ScAlN$_2$(100) [wurtzite (11-20)] on GdScO$_3$(110), coincidence cell 2 by ML-r2SCAN+rVV10 (remark: this method failed a lab check) => work of separation 2.32 J/m²
Gd$_2$BiO$_2$(001) on Nd$_2$O$_2$Te(101) by ML-r2SCAN+rVV10 (remark: this method failed a lab check) => work of separation 1.23 J/m²
TiS$_2$(0001) on hexagonal CdSe(10$\bar{1}$0) by ML-r2SCAN+rVV10 (remark: this method failed a lab check) => work of separation 0.26 J/m²
PdCoO$_2$(01$\bar{1}$2) on BaSnO$_3$(110) by ML-r2SCAN+rVV10 (remark: this method failed a lab check) => work of separation 1.36 J/m²
LaOF(100) on InSb(110) by ML-r2SCAN+rVV10 (remark: this method failed a lab check) => work of separation 0.71 J/m²
ScS(100) on YPt$_2$(111) by ML-r2SCAN+rVV10 (remark: this method failed a lab check) => work of separation 2.05 J/m²
Zr$_3$O(0001) on Ta$_3$N$_5$(110) by ML-r2SCAN+rVV10 (remark: this method failed a lab check) => work of separation 3.62 J/m²
Bi$_2$Ir$_2$O$_7$(111) on Sr$_3$SiO(010) by ML-r2SCAN+rVV10 (remark: this method failed a lab check) => work of separation 2.24 J/m²
Ir$_3$Si(101) on Bi$_2$Se$_3$(0001) by ML-r2SCAN+rVV10 (remark: this method failed a lab check) => work of separation 1.37 J/m²
LaSn$_3$(110) on WC(10$\bar{1}$0), coincidence cell 2 by ML-r2SCAN+rVV10 (remark: this method failed a lab check) => work of separation 2.25 J/m²
CaAl$_4$O$_7$(110) on TiO$_2$(101) (I4$_1$/amd) by ML-r2SCAN+rVV10 (remark: this method failed a lab check) => work of separation 1.73 J/m²
Pnma LaGaO3(001) on P-62m Pt2Ge(10-10), fit 2 by ML-r2SCAN+rVV10 (remark: this method failed a lab check) => work of separation 1.58 J/m²
P21/m NbSe3(001) on Fm-3m MgS(100) by ML-r2SCAN+rVV10 (remark: this method failed a lab check) => work of separation 0.32 J/m²
YNi$_2$(110) on CuInS$_2$(101) by ML-r2SCAN+rVV10 (remark: this method failed a lab check) => work of separation 2.65 J/m²
BaO$_2$(110) on RbHoO$_2$(10$\bar{1}$4), coincidence cell 2 by ML-r2SCAN+rVV10 (remark: this method failed a lab check) => work of separation 0.65 J/m²
F-43m BeS(110) on Fm-3m Li2S(110) by ML-r2SCAN+rVV10 (remark: this method failed a lab check) => work of separation 0.62 J/m²
cubic TaN(100) on AgCl(110), coincidence cell 4 by ML-r2SCAN+rVV10 (remark: this method failed a lab check) => work of separation 1.44 J/m²
KLaTe$_2$(10$\bar{1}$4) on monoclinic HfZrO$_4$(001) [ferroelectric hafnia (100)] by ML-r2SCAN+rVV10 (remark: this method failed a lab check) => work of separation 0.83 J/m²
perovskite CaSnO$_3$(010) on Cu$_3$Au(100), coincidence cell 2 by ML-r2SCAN+rVV10 (remark: this method failed a lab check) => work of separation 2.08 J/m²
Nb$_2$C(100) on orthorhombic SrZrO$_3$(010) by ML-r2SCAN+rVV10 (remark: this method failed a lab check) => work of separation 2.63 J/m²
NbO(100) on Sb(0001) by ML-r2SCAN+rVV10 (remark: this method failed a lab check) => work of separation 1.99 J/m²
MgF$_2$(101) on InGaAs$_2$(001) [zincblende (100)] by ML-r2SCAN+rVV10 (remark: this method failed a lab check) => work of separation 0.37 J/m²
P-3m1 TiSe2(0001) on R-3m YOF(01-12) by ML-r2SCAN+rVV10 (remark: this method failed a lab check) => work of separation 0.32 J/m²
Zn(0001) on BeAl$_2$O$_4$(100) by ML-r2SCAN+rVV10 (remark: this method failed a lab check) => work of separation 1.32 J/m²
RuO$_2$(101) on cubic CsPbBr$_3$(100) by ML-r2SCAN+rVV10 (remark: this method failed a lab check) => work of separation 0.71 J/m²
Pt(111) on Mn$_2$Au(103) by ML-r2SCAN+rVV10 (remark: this method failed a lab check) => work of separation 4.22 J/m²
PbTe(100) on Al(110) by ML-r2SCAN+rVV10 (remark: this method failed a lab check) => work of separation 0.82 J/m²
CrSb(10$\bar{1}$0) on Ag$_3$AsSe$_3$(11$\bar{2}$0) by ML-r2SCAN+rVV10 (remark: this method failed a lab check) => work of separation 1.05 J/m²
PtSi(100) on Co$_2$B(101) by ML-r2SCAN+rVV10 (remark: this method failed a lab check) => work of separation 4.00 J/m²
TaRu(101) on Sr$_3$V$_2$O$_8$(0001) by ML-r2SCAN+rVV10 (remark: this method failed a lab check) => work of separation 1.42 J/m²
I41/amd TiO2(112) on P4/nmm NdOBr(001), fit 2 by ML-r2SCAN+rVV10 (remark: this method failed a lab check) => work of separation 0.31 J/m²
BaAg$_5$(11$\bar{2}$1) on cubic GeTe(100) by ML-r2SCAN+rVV10 (remark: this method failed a lab check) => work of separation 1.09 J/m²